compound & symmetry & method & coefficient of direct absorption for 589 nm light [per μm] \\
\hline
K11Rb3V2H18 & #15 & ML-r²SCAN+rVV10 shifted to the HSE06 gap & 0.0 \\
BaAg2SnSeS3 & P1 & ML-r²SCAN+rVV10 shifted to the HSE06 gap & 0.3 \\
K2GeSe3 & #16 & ML-r²SCAN+rVV10 shifted to the HSE06 gap & 0.0 \\
SrNbF7 & P21/m & ML-r²SCAN shifted to the HSE06 gap & 0.0 \\
Pb7Cr7F34 & #2 & ML-r²SCAN+U shifted to the HSE06 gap & 0.0 \\
NaBiS2 & #15 & ML-r²SCAN shifted to the HSE06 gap+SOC & 15.4 \\
Ba10N5BrCl4 & #166 & ML-r²SCAN+rVV10 shifted to the HSE06 gap & 0.1 \\
LiGaGe2 & #9 & ML-r²SCAN shifted to the HSE06 gap & 32.5 \\
Rb2LiBiBr6 & #35 & ML-r²SCAN shifted to the HSE06 gap+SOC & 0.0 \\
Sr4Sb2O & #4 & ML-r²SCAN+rVV10 shifted to the HSE06 gap & 5.4 \\
Na3IrCl6 & #163 & ML-r²SCAN+U shifted to the HSE06 gap & 0.0 \\
LaZr3Sn6AtS13 & #4 & ML-r²SCAN shifted to the HSE06 gap+SOC & 9.8 \\
NaBeInBr4 & #11 & ML-r²SCAN+rVV10 shifted to the HSE06 gap & 0.0 \\
K2Hg2PdCl8 & #65 & ML-r²SCAN+rVV10 shifted to the HSE06 gap & 0.0 \\
Ag2BiPaO6 & #146 & ML-r²SCAN shifted to the HSE06 gap & 2.7 \\
C7H8IN3O4 & Cc & ML-r²SCAN+rVV10 shifted to the HSE06 gap & 0.0 \\
BaMnO2 & #227 & ML-r²SCAN+U shifted to the HSE06 gap & 0.0 \\
Tl2SiGeO4 & #15 & ML-r²SCAN+rVV10 shifted to the HSE06 gap & 0.0 \\
Hg3Te2I2 & #199 & ML-r²SCAN+rVV10 shifted to the HSE06 gap & 0.0 \\
Ba3BN3 & #123 & ML-r²SCAN shifted to the HSE06 gap & 4.5 \\
BaGaSn2TeBr7 & #58 & ML-r²SCAN+rVV10 shifted to the HSE06 gap & 0.0 \\
ZrTiS4 & P2/m & ML-r²SCAN+rVV10 shifted to the HSE06 gap & 19.3 \\
RbAgP & #64 & ML-r²SCAN+rVV10 shifted to the HSE06 gap & 7.8 \\
KLi2YI6 & #146 & ML-r²SCAN+rVV10 shifted to the HSE06 gap & 0.0 \\
C10H6CoN4O4 & #157 & ML-r²SCAN+rVV10 shifted to the HSE06 gap & 0.0 \\
NaMgZn2(BO3)2F & #163 & ML-r²SCAN shifted to the HSE06 gap & 0.0 \\
TlTbS2 & #194 & ML-r²SCAN+rVV10 shifted to the HSE06 gap & 0.0 \\
WSi2O8 & #8 & ML-r²SCAN shifted to the HSE06 gap & 0.0 \\
CsPN2 & #15 & ML-r²SCAN shifted to the HSE06 gap & 0.0 \\
KCuO2 & #141 & ML-r²SCAN+U shifted to the HSE06 gap & 0.0 \\
Ac(OH)2Br & P21/m & ML-r²SCAN shifted to the HSE06 gap & 0.0 \\
C14H13AgCl2O10 & #2 & ML-r²SCAN+rVV10 shifted to the HSE06 gap & 0.0 \\